Output of a DFT surrogate for known or invented materials (not first-principles results).

Calculations on YMn2Pd9 (P4/mmm) with ML-PBEsol yield a bulk resistivity at room temperature of 20.4 μΩ-cm. Calculations on a (10-10)-oriented CuAsF6 surface (P-31c) (from the bulk band edges) with ML-r2SCAN yield a VBM depth below vacuum of 6.08 eV. Calculations on Er_Cd in Cd3Te2S (Cc) with ML-r2SCAN+rVV10 with HSE06 band edges (remark: further charges may be stable; 4f levels left out) yield a (1+/0) thermodynamic transition level above the valence band edge of 1.53 eV. With ML-r2SCAN, we obtain for an isolated Mn solute atom in body-centered tetragonal In a solution energy referenced to the solute's elemental chemical potential of 0.41 eV. Calculations on Al on Ge's site in AgGeSiP3 (Cm) with ML-r2SCAN with HSE06 band edges (remark: further charges may be stable) yield a (0/1−) thermodynamic transition level above the valence band edge of 0.04 eV. With ML-r2SCAN+rVV10, we obtain for a cubic VN(100)/emplectite BiCuS2(001) stack (remark: this method failed a lab check) a work of separation W_sep of 0.83 J/m2. With ML-r2SCAN with hybrid band edges, we obtain for amorphous Si0.7Al0.3O1.13N0.48 on InGaAs2 (remark: a learned potential made the glass; this method failed a lab check) a conduction-band offset ΔEc (Si0.7Al0.3O1.13N0.48 minus InGaAs2) of 3.86 eV. Calculations on V_O in K2SrTh2Mo6O24 (P-1) (in the growth that favours it most) with ML-r2SCAN with HSE06 band edges (remark: further charges may be stable) yield a formation energy with the Fermi level at midgap of 0.21 eV. With ML-r2SCAN, quasi-harmonic to first order, we obtain for RaHo2O4 (Fd-3m) a mean linear thermal expansion coefficient at 300 K from r2SCAN of 6.3 ppm/°C. Calculations on a (010)-oriented AlInO3 surface (Pnma) with ML-r2SCAN yield a surface energy γ of 1.54 J/m2. With ML-r2SCAN, we obtain for Ba3Al4Zn3B2S15 (Pnma) a formation energy per atom of -1.38 eV/atom. With ML-r2SCAN, we obtain for a (0001)-oriented YSiO3 surface (R-3) a VBM depth below vacuum of 4.45 eV. Calculations on a (001)-oriented Ta4SiB surface (P4/nbm) with ML-r2SCAN yield a surface energy γ of 2.94 J/m2. Calculations on In_Ge in Ge2SeS (Pmc2_1) with ML-DD-RSH-CAM (remark: further charges may be stable) yield a (0/1−) thermodynamic transition level above the valence band edge of 0.60 eV. With ML-r2SCAN, we obtain for YbMgNb2In2Ni10 (Cmcm) an estimated E_gap of 0.00 eV. Calculations on BaRh2Si2 (C2/c) with ML-PBEsol yield a bulk resistivity at room temperature of 48 μΩ-cm. With ML-r2SCAN+rVV10 with HSE06 band edges, we obtain for P63/mmc Ta2GaC(0001) on F-43m AlSb(110) (remark: this method failed a lab check) a φBn of 0.75 eV. Calculations on LiCu (Fd-3m) with ML-r2SCAN yield a G of 21.4 GPa. Calculations on Zr4SiSb (Pm) with ML-r2SCAN yield a bulk modulus B of 123 GPa. With ML-G0W0 with spin-orbit coupling, we obtain for TaTe2F6 (P-1) an estimated E_gap of 1.99 eV. Calculations on a (012)-oriented Rb4CoSi2O7 surface (P-1) with ML-r2SCAN+U+rVV10 yield a surface energy γ of 0.48 J/m2. Calculations on rhombohedral Pt3Te4(0001)/tetragonal LuVO4(110) with ML-r2SCAN+rVV10 with HSE06 band edges (remark: this method failed a lab check) yield a φBn of 0.56 eV. With ML-r2SCAN, we obtain for a (010)-oriented CdMn2Te3 surface (Imm2) a VBM depth below vacuum of 5.65 eV. Calculations on an AlGaP (Al fraction 0.6875)/GaSb heterostructure on a (001) GaAs substrate with ML-HSE06 + SOC (remark: this method failed a lab check) yield a CBM of GaSb relative to Al0.6875Ga0.3125P of 0.33 eV.